Machine-learning estimates, not calculations

[ML-predicted HSE06] MgO (space group Fm-3m), Ca on Mg's site next to N on O's site (remark: shallow levels aren't counted): (0/−) level relative to the valence band maximum = 2.56 eV
[estimated HSE06] bixbyite In2O3 (space group Ia-3), vacancy of O next to interstitial Fe (remark: shallow levels aren't counted): (2+/+) level relative to the valence band maximum = 2.39 eV
[ML-HSE06] hafnon (HfSiO4), complex formed by a vacancy on the silicon sublattice and a substitutional arsenic impurity at the oxygen site (remark: shallow levels aren't counted): (+/−) level relative to the valence band maximum = 3.21 eV
[estimated HSE06] HfO2 (space group Pca21), Al on Hf's site next to Nb on Hf's site (remark: shallow levels aren't counted): (0/−) level relative to the valence band maximum = 4.12 eV
[ML-predicted HSE06] Si, complex formed by phosphorus at a substitutional site and silver at a substitutional site (remark: shallow levels aren't counted): (0/−) level relative to the valence band maximum = 0.85 eV
[ML-estimated HSE06] 4H-SiC, complex formed by a substitutional germanium impurity at the silicon site and a substitutional fluorine impurity at the silicon site (remark: shallow levels aren't counted): (+/0) level relative to the valence band maximum = 1.91 eV
[ML-predicted HSE06] cubic Y2O3, complex formed by a substitutional lanthanum impurity at the yttrium site and a substitutional hafnium impurity at the yttrium site (remark: shallow levels aren't counted): (+/0) level relative to the valence band maximum = 5.12 eV
[ML-estimated HSE06] baddeleyite (ZrO2), complex formed by a substitutional antimony impurity at the zirconium site and a substitutional rhenium impurity at the zirconium site (remark: shallow levels aren't counted): (4+/3+) level relative to the valence band maximum = 2.02 eV
[surrogate HSE06] HfZrO4 (space group Pc), C on Zr's site next to interstitial K, an ordered alloy (remark: shallow levels aren't counted): (4−/5−) level relative to the valence band maximum = 5.28 eV
[ML-estimated HSE06] rhombohedral perovskite LaAlO3, complex formed by a vacancy on the aluminum sublattice and a substitutional tungsten impurity at the lanthanum site (remark: shallow levels aren't counted): (−/2−) level relative to the valence band maximum = 3.64 eV
[ML-predicted HSE06] alpha-BeO, complex formed by a fluorine interstitial defect and a substitutional tellurium impurity at the oxygen site (remark: shallow levels aren't counted): (3+/2+) level relative to the valence band maximum = 0.78 eV
[estimated HSE06] 2H-MoS2 (space group P63/mmc), Ga on S's site next to Se on S's site (remark: shallow levels aren't counted): (+/0) level relative to the valence band maximum = 0.29 eV